Output of a DFT surrogate for materials that may not exist (not calculations):

Calculations on Cs₂KCr₃Te₁₈P₆ (space group No. 2) with ML-r2SCAN+rVV10 yield an energy of the next same-spin conduction band above the lowest conduction band of 0.03 eV. Calculations on Cs₃Mn₂Br₂Cl₅ (space group No. 139) with ML-r2SCAN+U+rVV10 yield an energy of the next same-spin conduction band above the lowest conduction band of 0.02 eV. With ML-r2SCAN+U, we obtain for CaNiGe2O6 (space group C2/c) an energy of the next same-spin conduction band above the lowest conduction band of 1.07 eV. With ML-r2SCAN+rVV10, we obtain for K2RuCl5F (space group I4mm) an energy of the next same-spin conduction band above the lowest conduction band of 0.00 eV. With ML-r2SCAN+U, we obtain for Tl10Fe5WMo4O30 (space group P-1) an energy of the next same-spin conduction band above the lowest conduction band of 0.06 eV. With ML-r2SCAN+rVV10, we obtain for Rb₃Ce₃HgTe₅Se₂ (space group No. 115) an energy of the next same-spin conduction band above the lowest conduction band of 0.04 eV. With ML-r2SCAN+U, we obtain for V2(PO4)3 (space group P-1) an energy of the next same-spin conduction band above the lowest conduction band of 0.02 eV. Calculations on NiV₄O₁₁ (space group No. 8) with ML-r2SCAN yield an energy of the next same-spin conduction band above the lowest conduction band of 0.11 eV. With ML-r2SCAN, we obtain for Cs₂LiIrH₆ (space group No. 164) an energy of the next same-spin conduction band above the lowest conduction band of 0.18 eV. With ML-r2SCAN+rVV10, we obtain for Zn₃₆NiH₃₄Br₂O₆ (space group No. 4) an energy of the next same-spin conduction band above the lowest conduction band of 0.16 eV. With ML-r2SCAN+U, we obtain for Fe2Nb2Se7 (space group C2/m) an energy of the next same-spin conduction band above the lowest conduction band of 0.08 eV. Calculations on V₂O₂(AsO₄) (space group No. 19) with ML-r2SCAN+U yield an energy of the next same-spin conduction band above the lowest conduction band of 0.01 eV. Calculations on CuInMo₂O₈ (space group No. 164) with ML-r2SCAN+U yield an energy of the next same-spin conduction band above the lowest conduction band of 0.03 eV. Calculations on BaCaSbFeO₆ (space group No. 216) with ML-r2SCAN+U yield an energy of the next same-spin conduction band above the lowest conduction band of 0.05 eV. Calculations on C12H10CoN12 (space group P-1) with ML-r2SCAN+rVV10 yield an energy of the next same-spin conduction band above the lowest conduction band of 0.11 eV. Calculations on Li₂FeO₄ (space group No. 63) with ML-r2SCAN+U yield an energy of the next same-spin conduction band above the lowest conduction band of 0.04 eV. With ML-r2SCAN+rVV10, we obtain for GdBrCl₂ (space group No. 12) an energy of the next same-spin conduction band above the lowest conduction band of 0.02 eV. Calculations on KVO(AsO4) (space group Cmc21) with ML-r2SCAN+U yield an energy of the next same-spin conduction band above the lowest conduction band of 0.01 eV. With ML-r2SCAN+U, we obtain for GdSc4O8 (space group C2) an energy of the next same-spin conduction band above the lowest conduction band of 1.55 eV. Calculations on C12H24MnN6S8 (space group P-1) with ML-r2SCAN+rVV10 yield an energy of the next same-spin conduction band above the lowest conduction band of 0.08 eV. With ML-r2SCAN+U, we obtain for Zn₃CrO₆ (space group No. 148) an energy of the next same-spin conduction band above the lowest conduction band of 0.03 eV. With ML-r2SCAN+U, we obtain for BaMnF₄ (space group No. 140) an energy of the next same-spin conduction band above the lowest conduction band of 1.47 eV. Calculations on Tl3Ce2PuS6 (space group C2/m) with ML-r2SCAN+rVV10 yield an energy of the next same-spin conduction band above the lowest conduction band of 0.02 eV. With ML-r2SCAN+rVV10, we obtain for Rb3LaGd2Hg3Te9 (space group Pmma) an energy of the next same-spin conduction band above the lowest conduction band of 0.08 eV.